## Y₃Hf₃CuAlAs [P-6]
ML-DFT-r2SCAN results
transverse contraction ratio: 0.257

## AlAu₄Ga₂ [Cmmm]
ML-DFT-r2SCAN results
transverse contraction ratio: 0.407

## Sr₈Zn₄Ag₁₂Sn₁₂Pd₃Rh [Pmc2₁]
ML-DFT-r2SCAN results
transverse contraction ratio: 0.331

## MgIrSn [P-1]
ML-DFT-r2SCAN results
transverse contraction ratio: 0.318